Estimated by a model fitted to DFT

Calculations on Ta2Si(101) on top of tetragonal BaTiO3(210) with surrogate r2SCAN+rVV10 (remark: this method failed a lab check: work of separation) yield a work of separation of 2.3 J/m².

Calculations on AlInN2(110) [wurtzite (10-10)] on top of KCuO2(010) with surrogate r2SCAN+rVV10 yield a work of separation of 0.5 J/m².

Calculations on Ru(10-10) on top of Mo(111) with surrogate r2SCAN+rVV10 yield a work of separation of 5.2 J/m².

With surrogate r2SCAN+rVV10, we obtain for Fm-3m TaN(100) on Im-3m Cs(110) a work of separation of 0.4 J/m².

Calculations on Y3Ge5(011) on top of ScSe(100) with surrogate r2SCAN+rVV10 yield a work of separation of 1.1 J/m².

With surrogate r2SCAN+rVV10, we obtain for Ti8C5(01-12) on top of SrTiN2(001) (remark: this method failed a lab check: work of separation) a work of separation of 0.9 J/m².

Calculations on Fd-3m Ge(100) on R-3m CaCN2(01-12) with surrogate r2SCAN+rVV10 yield a work of separation of 0.6 J/m².

With surrogate r2SCAN+rVV10, we obtain for Ni(001) on Ta3N5(110) (pseudobrookite structure) (remark: this method failed its lab check) a work of separation of 2.5 J/m².

With surrogate r2SCAN+rVV10, we obtain for Sn(101) on top of Nb2GaC(0001) a work of separation of 3.4 J/m².

Calculations on AlB2(10-11) on top of PaAs(100) with surrogate r2SCAN+rVV10 yield a work of separation of 1.8 J/m².

Calculations on I4/m XeIF7(001) on Fm-3m KF(100) with surrogate r2SCAN+rVV10 yield a work of separation of 0.1 J/m².

With surrogate r2SCAN+rVV10, we obtain for Bi2Te2S(0001) on top of YNbO4(010) a work of separation of 0.3 J/m².

With surrogate r2SCAN+rVV10, we obtain for Pm-3m LuMg(100) on P4/nmm ZrS(001) a work of separation of 1.9 J/m².

With surrogate r2SCAN+rVV10, we obtain for Rh(111) on WB(110) (α-MoB structure) (remark: this method has passed no lab check, and failed one on pairs that react) a work of separation of 4.7 J/m².

With surrogate r2SCAN+rVV10, we obtain for Ag2GeO3(001) on top of GaBO3(10-14) a work of separation of 1.2 J/m².

Calculations on LiZn(111) on top of Na(110) with surrogate r2SCAN+rVV10 yield a work of separation of 0.6 J/m².